Machine-learning estimates, not calculations

| compound | symmetry | case | functional | result |
|---|---|---|---|---|
| ZrSiO4 (zirconium silicate) | I4_1/amd, no. 141 | arsenic diffusing interstitially, zircon-type, q = +1 | ML-r2SCAN | migration barrier 0.55 eV |
| silicon-I | - | manganese-germanium pair (Mn(Si)–Ge(Si)) | estimated HSE06 | binding energy (positive if they attract) (Ge_Si(0) + Mn_Si(-1) → Ge_Si–Mn_Si(-1)) 0.02 eV |
| sapphire (alumina) | - | iron-vacancy pair (Fe(i)–V(Al)) | ML-predicted HSE06 | binding energy (positive if they attract) (v_Al(-1) + Fe_i(+2) → v_Al–Fe_i(+1)) 4.61 eV |
| m-hafnium oxide | - | copper-tantalum pair (Cu(i)–Ta(Hf)) | estimated HSE06 | binding energy (positive if they attract) (between neutral defects) 0.66 eV |